compound	theory	result
F-43m InP(110) on R-3m La2GeI2(0001)	ML-r2SCAN+rVV10 with HSE06 band edges	barrier height for holes going from InP to La<sub>2</sub>GeI<sub>2</sub> -0.20 eV
Pnnm InS(010) on P-3m1 ZrSe2(0001)	ML-r2SCAN+rVV10 with HSE06 band edges	barrier height for holes going from InS to ZrSe<sub>2</sub> -0.88 eV
SrCO<sub>3</sub>(101) (Pnma) on a La<sub>2</sub>O<sub>3</sub>(01-11) (P-3m1) substrate	ML-r2SCAN+rVV10 with HSE06 band edges	barrier height for holes going from SrCO<sub>3</sub> to La<sub>2</sub>O<sub>3</sub> -1.06 eV
CdSnP<sub>2</sub>(100) (I-42d) on an InGaAs<sub>2</sub>(112) (P-4m2) [zincblende (110)] substrate	ML-r2SCAN+rVV10 with HSE06 band edges	barrier height for holes going from CdSnP<sub>2</sub> to InGaAs<sub>2</sub> -0.34 eV